ML-r²SCAN+rVV10 gives the (10-2) C34H28O2 surface [P-1, No. 2] a valence band maximum below the vacuum level of 5.13 eV.
ML-DFT-r2SCAN predicts that the (122) surface of C12H16O5 [P-1] has a valence band maximum below the vacuum level of 5.63 eV.
ML-r²SCAN+rVV10 predicts that the (010) IrAsS surface [Pca21, No. 29] has a valence band maximum below the vacuum level of 5.65 eV.
ML-DFT-r2SCAN gives the (111) Cs2PSbCl6 surface [Fm-3m, No. 225] a valence band maximum below the vacuum level of 5.10 eV.
ML-r²SCAN+U+rVV10 predicts that the (101) CaCoO2 surface [P21/m, No. 11] has a valence band maximum below the vacuum level of 3.94 eV.
ML-r²SCAN+U+rVV10 predicts that the (001) Rh2SeO4 surface [I41/a, No. 88] has a valence band maximum below the vacuum level of 5.22 eV.
ML-DFT-r2SCAN predicts that the (001) Ga2P3N7 surface [C2/c, No. 15] has a valence band maximum below the vacuum level of 6.45 eV.
ML-r²SCAN+U predicts that the (101) Fe2MoO6 surface [P-421m, No. 113] has a valence band maximum below the vacuum level of 7.27 eV.
ML-r²SCAN+rVV10 predicts that the (100) Ba6Hf5Se16 surface [I4/mmm, No. 139] has a valence band maximum below the vacuum level of 4.65 eV.
ML-DFT-r2SCAN predicts that the (112) Tl2SnF4 surface [P21/m, No. 11] has a valence band maximum below the vacuum level of 5.38 eV.
ML-DFT-r2SCAN predicts that the (100) C5Si3O16 surface [Cmmm, No. 65] has a valence band maximum below the vacuum level of 8.13 eV.
ML-DFT-r2SCAN predicts that the (110) C4H12CuN8 surface [P-1, No. 2] has a valence band maximum below the vacuum level of 5.48 eV.
ML-DFT-r2SCAN gives the (100) barium metaniobate surface [P4/m, No. 83] a valence band maximum below the vacuum level of 6.40 eV.
ML-DFT-r2SCAN gives the (100) surface of Tb2PoO5 [P21/c] (remark: 4f levels left out) a valence band maximum below the vacuum level of 5.43 eV.
ML-r²SCAN+rVV10 predicts that the (11-1) Na2H2Mn2O7·6H2O surface [C2/c, No. 15] has a valence band maximum below the vacuum level of 5.92 eV.
ML-r²SCAN+rVV10 predicts that the (101) surface of Zn3In2Te6 [C2] has a valence band maximum below the vacuum level of 5.41 eV.
ML-DFT-r2SCAN gives the (010) AgGaMo2O8 surface [C2/c, No. 15] a valence band maximum below the vacuum level of 6.78 eV.
ML-DFT-r2SCAN predicts that the (10-10) Ba4Ta2O9 surface [P321, No. 150] has a valence band maximum below the vacuum level of 3.88 eV.
ML-DFT-r2SCAN predicts that the (130) Y3InTe6 surface [Cmc21, No. 36] has a valence band maximum below the vacuum level of 5.25 eV.
ML-DFT-r2SCAN gives the (10-1) GaTa3N6 surface [P21/m, No. 11] a valence band maximum below the vacuum level of 5.58 eV.
ML-r²SCAN+U gives the (01-12) surface of TiMoF6 [R-3] a valence band maximum below the vacuum level of 5.65 eV.
ML-r²SCAN+rVV10 gives the (110) surface of RbLiPb2I3Br3 [C222] a valence band maximum below the vacuum level of 6.39 eV.
ML-r²SCAN+U gives the (100) surface of Ra4FeVO8 [P21/c] a valence band maximum below the vacuum level of 3.12 eV.
ML-DFT-r2SCAN predicts that the (110) LiAsN2 surface [I-42d, No. 122] has a valence band maximum below the vacuum level of 6.16 eV.
ML-r²SCAN+rVV10 predicts that the (011) Ga2Sn2O5 surface [P21, No. 4] has a valence band maximum below the vacuum level of 5.64 eV.
ML-DFT-r2SCAN gives the (001) Mg3SiF2 surface [P21/m, No. 11] a valence band maximum below the vacuum level of 3.57 eV.
ML-r²SCAN+D4 predicts that the (010) surface of Sb4S3 [Pnma] has a valence band maximum below the vacuum level of 5.19 eV.
ML-DFT-r2SCAN gives the (001) NiSi2O5 surface [Pbcn, No. 60] a valence band maximum below the vacuum level of 6.90 eV.
ML-r²SCAN+rVV10 gives the (10-11) Ca3Zn3W2O12 surface [P-3m1, No. 164] a valence band maximum below the vacuum level of 5.95 eV.
ML-DFT-r2SCAN predicts that the (001) surface of SrTi2O5 [Pnma] has a valence band maximum below the vacuum level of 6.21 eV.
ML-DFT-r2SCAN gives the (3-2-12) surface of Sr6YAl(ScO3)6 [R-3] a valence band maximum below the vacuum level of 4.97 eV.
ML-DFT-r2SCAN gives the (110) ordered In0.5Ga0.5P surface [Pmc21, No. 26] a valence band maximum below the vacuum level of 5.47 eV.